Estimated by a model fitted to DFT

When BaI₂(001) covered by HoHg(111) is calculated with ML-estimated r2SCAN+rVV10 (remark: this method failed a lab check: work of separation), the work of separation per unit area is 0.98 J m-2.
When Sr₂Nb₂O₇(010) covered by ZnGa₂O₄(110) is calculated with ML-estimated r2SCAN+rVV10, the work of separation per unit area is 1.02 J m-2.
When NiAl(110) covered by BaNbO₃(110) is calculated with ML-estimated r2SCAN+rVV10, the work of separation per unit area is 1.47 J m-2.
When Ir₃Si₄(100) covered by YP(100) is calculated with ML-estimated r2SCAN+rVV10, the work of separation per unit area is 1.54 J m-2.
When CaTiO₃(010) covered by K(100) is calculated with ML-estimated r2SCAN+rVV10 (remark: this method failed a lab check: work of separation), the work of separation per unit area is 1.15 J m-2.
We ran ML-estimated r2SCAN+rVV10 on NiSb₂(110) covered by CuS₂(110) and found that its work of separation per unit area is 1.28 J m-2.
We ran ML-estimated r2SCAN+rVV10 on KTbS₂(0001) covered by Zr₂Se(100) (remark: this method failed a lab check: work of separation) and found that its work of separation per unit area is 0.28 J m-2.
We ran ML-estimated r2SCAN+rVV10 on Cmcm YGe(001) on Cmcm ZrSi(111) and found that its work of separation per unit area is 1.86 J m-2.
We ran ML-estimated r2SCAN+rVV10 on ZnTiO₃(0001) covered by Pd₂B(101) (remark: this method failed a lab check: work of separation) and found that its work of separation per unit area is 1.03 J m-2.
We ran ML-estimated r2SCAN+rVV10 on Fm-3m K2S(110) on I-42m Cu2ZnSiTe4(110) and found that its work of separation per unit area is 0.6 J m-2.
When MgAg(110) covered by TaSi₂(0001) is calculated with ML-estimated r2SCAN+rVV10, the work of separation per unit area is 2.39 J m-2.
We ran ML-estimated r2SCAN+rVV10 on V₂MoO₈(010) covered by Ag₂O₃(110) and found that its work of separation per unit area is 1.49 J m-2.
When CuZn(110) on a ZnTiO₃(0001) substrate is calculated with ML-estimated r2SCAN+rVV10 (remark: this method failed a lab check: a work of adhesion's change between two substrates), the interface separation energy is 1.02 J m-2.
We ran ML-estimated r2SCAN+rVV10 on Nb(110) covered by cubic La(111) and found that its work of separation per unit area is 2.78 J m-2.
We ran ML-estimated r2SCAN+rVV10 on CuTe(001) covered by PaAs₂(001) and found that its work of separation per unit area is 0.6 J m-2.
We ran ML-estimated r2SCAN+rVV10 on SiO₂(101) (P4₁2₁2) covered by NbGe₂(0001) (remark: this method failed a lab check: work of separation) and found that its work of separation per unit area is 2.39 J m-2.